Learned estimates of DFT results (not calculations).

At the ML-DFT-HSE06 level, HfCaGe5O14 (space group R32, #155) shows an electronic polarisability of 30.8 Å³ per formula unit.

At the ML-DFT-HSE06 level, U2Sr2O7 (space group Imma, #74) shows an electronic polarisability of 20.9 Å³ per formula unit.

According to ML-DFT-HSE06, Ra3IrO6 (space group P4/mnc) has an electronic polarisability of 23.9 Å³ per formula unit.

According to ML-DFT-HSE06, SmSI (space group R-3m) has an electronic polarisability of 13.3 Å³ per formula unit.

According to ML-DFT-HSE06, Sr2Mg2TiTeO5 (space group P-6c2) has an electronic polarisability of 21.2 Å³ per formula unit.

According to ML-DFT-HSE06, V2W2O11 (space group P21/c) has an electronic polarisability of 28.6 Å³ per formula unit.

According to ML-DFT-r2SCAN, Be2Si2As3N (space group C2, #5) has an electronic polarisability of 21.7 Å³ per formula unit.

At the ML-DFT-HSE06 level, Ca3SbP (space group Pmmn) shows an electronic polarisability of 24.0 Å³ per formula unit.

At the ML-DFT-HSE06 level, SmSeI (space group R-3m) shows an electronic polarisability of 14.8 Å³ per formula unit.

At the ML-DFT-HSE06 level, SeO3 (space group Pna2_1, #33) shows an electronic polarisability of 4.98 Å³ per formula unit.

According to ML-r2SCAN and HSE06, In4MgCaS8 (space group R3m, #160) has an electronic polarisability of 47.2 Å³ per formula unit.

At the ML-DFT-HSE06 level, C11H10BrN3O (space group P-1, #2) shows an electronic polarisability of 23.9 Å³ per formula unit.

According to ML-DFT-r2SCAN, C13H15NO3 (space group P-1, #2) has an electronic polarisability of 25.0 Å³ per formula unit.

According to ML-DFT-HSE06, Ru2MgBa3O9 (space group P-3m1, #164) has an electronic polarisability of 27.9 Å³ per formula unit.

According to ML-DFT-HSE06, GaAgTeS (space group Cc, #9) has an electronic polarisability of 16.9 Å³ per formula unit.

At the ML-DFT-HSE06 level, CaBaSe2 (space group Cm, #8) shows an electronic polarisability of 16.7 Å³ per formula unit.

According to ML-r2SCAN and HSE06, Au2MnSm2Ba2S7 (space group I4/mcm, #140) has an electronic polarisability of 51.0 Å³ per formula unit.

At the ML-r2SCAN+U and HSE06 level, Cu3Fe3VO10 (space group P-62m, #189) shows an electronic polarisability of 27.2 Å³ per formula unit.

At the ML-r2SCAN and HSE06 level, KP3O8 (space group Cmcm, #63) shows an electronic polarisability of 11.6 Å³ per formula unit.

According to ML-DFT-r2SCAN, BSbO4 (space group Cmmm) has an electronic polarisability of 6.61 Å³ per formula unit.

According to ML-DFT-r2SCAN, Sr8Nb7Te2F60 (space group Pnma) has an electronic polarisability of 52.2 Å³ per formula unit.

According to ML-DFT-HSE06, PbSO4 (space group P2_1/c, #14) has an electronic polarisability of 8.8 Å³ per formula unit.

According to ML-DFT-r2SCAN, LaLiO2 (space group P3m1, #156) has an electronic polarisability of 6.57 Å³ per formula unit.

According to ML-DFT-HSE06, Mo2Sc2O7 (space group I4_1/a, #88) has an electronic polarisability of 18.4 Å³ per formula unit.

According to ML-DFT-r2SCAN, Ni2Ra2O5 (space group Pna2_1, #33) has an electronic polarisability of 19.8 Å³ per formula unit.

According to ML-DFT-HSE06, Y2As4O13 (space group C2221) has an electronic polarisability of 26.5 Å³ per formula unit.

At the ML-DFT-HSE06 level, PoBi3Sb3RuO16 (space group I4_1md, #109) shows an electronic polarisability of 45.0 Å³ per formula unit.

At the ML-DFT-HSE06 level, ReMoRbO7 (space group P6_122, #178) shows an electronic polarisability of 17.1 Å³ per formula unit.

According to ML-DFT-HSE06, U(CH4)4 (space group Cmcm, #63) has an electronic polarisability of 17.6 Å³ per formula unit.

At the ML-DFT-HSE06 level, Lu8TaInO15 (space group Cmcm) shows an electronic polarisability of 42.0 Å³ per formula unit.

At the ML-DFT-HSE06 level, HfTaWN5 (space group R-3) shows an electronic polarisability of 18.0 Å³ per formula unit.

At the ML-DFT-HSE06 level, YK3Si2O7 (space group P6_3/mmc, #194) shows an electronic polarisability of 16.6 Å³ per formula unit.